Task: estimate the ML-r2SCAN meta-GGA result for Ca2 Ga3 Hf2 In1 (Cm, no. 8).
Answer: transverse sound speed 2.49 km/s

Task: estimate the ML-r2SCAN meta-GGA result for F7 Ra1 Ta1 (P2₁/m, no. 11).
Answer: transverse sound speed 1.72 km/s

Task: estimate the ML-r2SCAN meta-GGA result for Ba2MgGa2O6 (I4/mmm).
Answer: transverse sound speed 3.12 km/s

Q: What does ML-r2SCAN+U give for Ca3 O16 Te2 Ti3 (P1, no. 1)?
A: The transverse sound speed is 3.43 km/s.

Q: What does ML-r2SCAN+rVV10 give for Cu1 Pd1 Se4 (C2/m, no. 12)?
A: The transverse sound speed is 1.97 km/s.

Q: What does ML-r2SCAN meta-GGA give for N16 Sr1 Zr3 (Ccc2, no. 37)?
A: The transverse sound speed is 2.71 km/s.

Q: What does ML-r2SCAN meta-GGA give for Hf21 Lu7 O4 Pt3 Zr1 (C2/m, no. 12)?
A: The transverse sound speed is 2.27 km/s.

Q: What does ML-r2SCAN+rVV10 give for Ba4 O1 P1 Sb1 (Cmcm, no. 63)?
A: The transverse sound speed is 2.09 km/s.

Q: What does ML-r2SCAN meta-GGA give for N1 Rh1 Ti3 (Cmcm, no. 63)?
A: The transverse sound speed is 3.83 km/s.

Task: estimate the ML-r2SCAN meta-GGA result for B5 Cd1 F4 K1 O10 W1 (C2/m, no. 12).
Answer: transverse sound speed 2.30 km/s

Task: estimate the ML-r2SCAN meta-GGA result for Au1 Y4 (Immm, no. 71).
Answer: transverse sound speed 2.12 km/s

Task: estimate the ML-r2SCAN meta-GGA result for As2 La2 Mg2 Mn1 Rh1 (P4̄m2, no. 115).
Answer: transverse sound speed 2.47 km/s

Task: estimate the ML-r2SCAN meta-GGA result for Pd6 Ta5 (P2₁/m, no. 11).
Answer: transverse sound speed 2.14 km/s

Q: What does ML-r2SCAN meta-GGA give for Ta2NbO7F (Cmmm)?
A: The transverse sound speed is 4.20 km/s.

Task: estimate the ML-r2SCAN meta-GGA result for BaAg2Ga (Amm2).
Answer: transverse sound speed 1.52 km/s

Task: estimate the ML-r2SCAN meta-GGA result for Sc4 Se7 Y3 (P4mm, no. 99).
Answer: transverse sound speed 2.85 km/s

Task: estimate the ML-r2SCAN meta-GGA result for LaYRh4Sn2 (P-6m2).
Answer: transverse sound speed 2.08 km/s

Task: estimate the ML-r2SCAN meta-GGA result for Ni2 S3 Sr1 (P4₁2₁2, no. 92).
Answer: transverse sound speed 1.65 km/s

Q: What does ML-r2SCAN meta-GGA give for Ga6 Ni2 Pd2 Rh6 Sr1 (P4/mmm, no. 123)?
A: The transverse sound speed is 2.58 km/s.

Task: estimate the ML-r2SCAN meta-GGA result for Sc2TiGaN (P4/mmm).
Answer: transverse sound speed 4.42 km/s

Task: estimate the ML-r2SCAN meta-GGA result for Ge3 Ir4 La2 Sb1 (P4̄m2, no. 115).
Answer: transverse sound speed 2.25 km/s

Q: What does ML-r2SCAN meta-GGA give for Na14Ca2O9 (P-3)?
A: The transverse sound speed is 3.60 km/s.

Task: estimate the ML-r2SCAN+rVV10 result for Ba1 Bi4 Sc1 Y2 (P2/m, no. 10).
Answer: transverse sound speed 1.69 km/s

Task: estimate the ML-r2SCAN meta-GGA result for Cu1 N1 Sr1 (C2/m, no. 12).
Answer: transverse sound speed 2.48 km/s